Values estimated by a neural network for real and hypothetical materials (not first-principles results):

formula & symmetry & case & theory & remark & estimated gap at face [eV] \\
\hline
(105) Ba$_5$OSe$_4$ surface & Immm & - & ML-r2SCAN+rVV10 & - & 2.04 \\
Ba3Ti2O7 & I4/mmm & (110) surface & ML-r²SCAN & - & 2.01 \\
Lu2Ti2O7 & Fd-3m & (331) surface & ML-r2SCAN+U & - & 2.75 \\
Mg3V3CrIO15 & Cm & (010) surface & ML-r²SCAN & - & 0.49 \\
(010) In(SH)S surface & Pmn2$_1$ & - & ML-r2SCAN+rVV10 & - & 1.56 \\
(111) Ba$_2$LaInTe$_5$ surface & Cmc2$_1$ & - & ML-r2SCAN+rVV10 & - & 0.76 \\
(111) Ba$_2$CoNbO$_6$ surface & Fm-3m & - & ML-r2SCAN+U & - & 1.44 \\
(001) Sr$_2$Ca$_2$As$_2$O surface & P-4m2 & - & ML-r²SCAN & - & 1.37 \\
KO$_2$ (potassium superoxide) & I4/mmm & (105) slab & ML-r²SCAN & - & 0.37 \\
TlCuMnS2 & I-4m2 & (310) surface & ML-r2SCAN+rVV10 & - & 1.01 \\
SrMnO3 & R-3 & (01-12) surface & ML-r2SCAN+U & - & 1.92 \\
MgB2O4 & P-1 & (010) surface & ML-r²SCAN & - & 5.69 \\
(11-20) TlIOF$_4$ surface & R3c & - & ML-r2SCAN+rVV10 & - & 3.95 \\
(100) Hg$_2$InIrO$_6$ surface & P2$_1$/c & - & ML-r²SCAN & - & 0.12 \\
(116) Si$_{15}$C$_{13}$O$_4$ surface & I-4m2 & - & ML-r2SCAN+rVV10 & - & 0.23 \\
(210) MgGaP$_{12}$ON$_{21}$ surface & P2$_1$/m & - & ML-r²SCAN & - & 1.06 \\
(01-12) Li$_2$Mg(CO$_3$)$_2$ surface & R-3 & - & ML-r²SCAN & - & 5.22 \\
(100) Fe$_2$ZrO$_5$ surface & Cmcm & - & ML-r2SCAN+U & - & 2.55 \\
(100) Ca$_2$MgAs$_2$ surface & Cmc2$_1$ & - & ML-r2SCAN+rVV10 & - & 1.39 \\
(110) fluorite-type manganese(II) fluoride surface & - & - & ML-r2SCAN+U & - & 4.08 \\
(110) ScCrO$_4$F surface & C2/m & - & ML-r²SCAN & - & 2.30 \\
(001) Ba$_3$Al$_2$As$_4$ surface & Pnma & - & ML-r2SCAN+rVV10 & - & 1.43 \\
(30-1) DyLa$_3$S$_6$ surface & P2$_1$/m & - & ML-r²SCAN & 4f levels left out & 0.89 \\
(11-2) Cu$_2$Ta$_2$O$_7$ surface & Cc & - & ML-r²SCAN & - & 0.69 \\